Estimates for ideal, clean interfaces

Formula & Method & Work of separation [J/m²] \\
\hline
orthorhombic BaTiO3(100)/tetragonal Cu2HgGeS4(001) interface & ML-predicted r²SCAN+rVV10 & 0.89 \\